1. Li(110) on top of rhombohedral oxyfluoride-structured YOF(0001): ML-r2SCAN+rVV10 (remark: this method failed a lab check) W_sep 0.43 J m-2
2. CuAu(101) on top of Sr-ended orthorhombic perovskite-structured SrHfO3(010): ML-r2SCAN+rVV10 (remark: this method failed a lab check) W_sep 0.89 J m-2
3. TiN(001) on TiSi2(111) (C54 structure): ML-r2SCAN+rVV10 (remark: this method failed a lab check) W_sep 1.44 J m-2
4. Ca(111) on top of TiO2-ended cubic perovskite-structured BaTiO3(001): ML-r2SCAN+rVV10 (remark: this method failed a lab check) W_sep 2.51 J m-2
5. Pd(001) on HfO2(110) (polar orthorhombic hafnia structure): ML-r2SCAN+rVV10 (remark: this method failed a lab check) W_sep 1.71 J m-2
6. Ir(001) on Al-ended Ta2AlC(0001) (211 MAX structure): ML-r2SCAN+rVV10 (remark: this method failed a lab check) W_sep 5.64 J m-2
7. Pd(001) on top of Fe2P-structured Pd2Si(10−11): ML-r2SCAN+rVV10 (remark: this method failed a lab check) W_sep 3.34 J m-2
8. Cr(110) on top of matlockite-structured BiOCl(001): ML-r2SCAN+rVV10 (remark: this method failed a lab check) W_sep 0.85 J m-2
9. Ag(111) on top of MnP-structured PdSi(111): ML-r2SCAN+rVV10 (remark: this method failed a lab check) W_sep 2.16 J m-2
10. TiAl(101) on top of FeB-structured TiSi(001): ML-r2SCAN+rVV10 (remark: this method failed a lab check) W_sep 3.11 J m-2
11. Ni(001) on top of B-ended aluminium diboride-structured TiB2(0001): ML-r2SCAN+rVV10 (remark: this method failed a lab check) W_sep 5.51 J m-2
12. Tl(0001) on top of B-ended CuAl2-structured Mo2B(001): ML-r2SCAN+rVV10 (remark: this method failed a lab check) W_sep 1.54 J m-2
13. Ni(111) on Mo5Si3(101) (W5Si3 structure): ML-r2SCAN+rVV10 (remark: this method failed a lab check) W_sep 4.40 J m-2
14. Cd(0001) on top of HfO2(111) (baddeleyite type): ML-r2SCAN+rVV10 (remark: this method failed a lab check) W_sep 0.53 J m-2
15. Sb(0001) on top of W-ended CuAl2-structured W2B(001): ML-r2SCAN+rVV10 (remark: this method failed a lab check) W_sep 2.12 J m-2
16. Ni(111) on top of Ru-ended caesium chloride-structured RuSi(111): ML-r2SCAN+rVV10 (remark: this method failed a lab check) W_sep 3.85 J m-2
17. Li(110) on top of WC-ended ζ-Fe2N-structured W2C(110): ML-r2SCAN+rVV10 (remark: this method failed a lab check) W_sep 2.68 J m-2
18. Au(001) on LaPO4(001) (monazite structure): ML-r2SCAN+rVV10 (remark: this method failed a lab check) W_sep 0.61 J m-2
19. V(110) on top of Ta-ended CuAl2-structured Ta2B(001): ML-r2SCAN+rVV10 (remark: this method failed a lab check) W_sep 5.03 J m-2
20. Au(111) on top of wurtzite-structured BeO(11−20): ML-r2SCAN+rVV10 (remark: this method failed a lab check) W_sep 0.52 J m-2
21. Cu(001) on top of lithium niobate-structured LiTaO3(11−20): ML-r2SCAN+rVV10 (remark: this method failed a lab check) W_sep 1.14 J m-2
22. Ga(010) on Sn-ended Ti2SnC(0001) (211 MAX structure): ML-r2SCAN+rVV10 (remark: this method failed a lab check) W_sep 1.66 J m-2
23. Mg(0001) on top of TaN-ended TaN(0001) (ε-TaN type): ML-r2SCAN+rVV10 (remark: this method failed a lab check) W_sep 2.54 J m-2
24. Pd(001) on top of FeB-structured TiSi(210): ML-r2SCAN+rVV10 (remark: this method failed a lab check) W_sep 4.42 J m-2